{"compound": "Tl3TaTe4", "space_group": "I-43m", "method": "ML-HSE", "electronic polarisability [Å³ per formula unit]": 50.0}
{"compound": "NdAlTiO5", "space_group": "Pbam", "method": "ML-r²SCAN", "electronic polarisability [Å³ per formula unit]": 11.5}
{"compound": "Ba2La2ZnMo2O12", "space_group": "R-3", "method": "ML-r²SCAN", "electronic polarisability [Å³ per formula unit]": 34.1}
{"compound": "Cd2AlTaO6", "space_group": "P-4", "method": "ML-r²SCAN", "electronic polarisability [Å³ per formula unit]": 15.4}
{"compound": "HoWN3", "space_group": "R3c", "method": "ML-HSE", "electronic polarisability [Å³ per formula unit]": 10.9}
{"compound": "Mg2MoO4(SeO3)", "space_group": "P2_1", "method": "ML-HSE", "electronic polarisability [Å³ per formula unit]": 14.4}
{"compound": "Sc3Si6N11", "space_group": "P4bm", "method": "ML-HSE", "electronic polarisability [Å³ per formula unit]": 30.3}
{"compound": "LiGd3In3OsO12", "space_group": "P2_1", "method": "ML-r²SCAN", "electronic polarisability [Å³ per formula unit]": 32.1}
{"compound": "Pb3Zn3(TeO6)(PO4)2", "space_group": "P321", "method": "ML-r²SCAN", "electronic polarisability [Å³ per formula unit]": 35.6}
{"compound": "Zn2Ge3O8", "space_group": "P6_3mc", "method": "ML-HSE", "electronic polarisability [Å³ per formula unit]": 14.9}
{"compound": "PmMg21NbZn3O28", "space_group": "Cmc2_1", "method": "ML-r²SCAN", "electronic polarisability [Å³ per formula unit]": 49.0}
{"compound": "PrTiSbO6", "space_group": "P-31c", "method": "ML-HSE", "electronic polarisability [Å³ per formula unit]": 14.3}
{"compound": "Be5SeTe4", "space_group": "R3m", "method": "ML-HSE", "electronic polarisability [Å³ per formula unit]": 32.1}
{"compound": "Be3AlPON4", "space_group": "P-1", "method": "ML-HSE", "electronic polarisability [Å³ per formula unit]": 9.7}
{"compound": "MnGa2SeS3", "space_group": "P1", "method": "ML-HSE", "electronic polarisability [Å³ per formula unit]": 22.4}
{"compound": "AgAlTeSe", "space_group": "Cc", "method": "ML-r2SCAN and r2SCAN+rVV10", "electronic polarisability [Å³ per formula unit]": 17.4}
{"compound": "CaZn3(CO3)4", "space_group": "R32", "method": "ML-r²SCAN", "electronic polarisability [Å³ per formula unit]": 19.6}
{"compound": "Cd2SeI2", "space_group": "I-4m2", "method": "ML-r²SCAN", "electronic polarisability [Å³ per formula unit]": 25.1}
{"compound": "NiGeO3", "space_group": "P-31m", "method": "ML-r²SCAN", "electronic polarisability [Å³ per formula unit]": 6.09}
{"compound": "BaBi2W2Se2O12", "space_group": "P-1", "method": "ML-HSE", "electronic polarisability [Å³ per formula unit]": 36.5}
{"compound": "AgPTe3F6", "space_group": "C2/m", "method": "ML-HSE", "electronic polarisability [Å³ per formula unit]": 24.6}
{"compound": "BaSrCa2Sb2O", "space_group": "I4mm", "method": "ML-HSE", "electronic polarisability [Å³ per formula unit]": 32.5}
{"compound": "NaSiCa6", "space_group": "Cmce", "method": "ML-r²SCAN", "electronic polarisability [Å³ per formula unit]": 37.5}
{"compound": "dibarium germanate", "space_group": "P3_1", "method": "ML-HSE", "electronic polarisability [Å³ per formula unit]": 12.9}
{"compound": "AgMg2InO4", "space_group": "I-42m", "method": "ML-r²SCAN", "electronic polarisability [Å³ per formula unit]": 12.7}
{"compound": "Cs7NaPd4Se8", "space_group": "P1", "method": "ML-r2SCAN and r2SCAN+rVV10", "electronic polarisability [Å³ per formula unit]": 78}
{"compound": "ErTaO4", "space_group": "Cmc21", "method": "ML-HSE", "electronic polarisability [Å³ per formula unit]": 9.2}
{"compound": "Gd10HfV3O24", "space_group": "P-4", "method": "ML-r2SCAN+U and HSE06", "electronic polarisability [Å³ per formula unit]": 59.1}
{"compound": "MgAg2SiTe4", "space_group": "I-42m", "method": "ML-HSE", "electronic polarisability [Å³ per formula unit]": 41.2}
{"compound": "K2SrBe2Br8", "space_group": "R-3m", "method": "ML-HSE", "electronic polarisability [Å³ per formula unit]": 35.0}
{"compound": "magnesium selenate", "space_group": "Pnma", "method": "ML-HSE", "electronic polarisability [Å³ per formula unit]": 6.38}
{"compound": "Ba2Al2ZnW2O12", "space_group": "R-3", "method": "ML-r²SCAN", "electronic polarisability [Å³ per formula unit]": 27.8}